Properties predicted by machine learning for materials that may not exist.

cubic NiK₄Ge₄O₆ (#216) / ML-G0W0 with spin-orbit coupling / predicted E_g 2.18 eV
rhombohedral Ni₂₀Te₇(21̄1̄3) surface (#148) / ML-DFT (r2SCAN) / E_surf 0.88 J/m²
Ga2Te3 (P42/n) / ML-DD-RSH-CAM with spin-orbit coupling / predicted E_g 1.54 eV
orthorhombic InYSe₃ (#19) / ML-HSEsol / predicted E_g 1.93 eV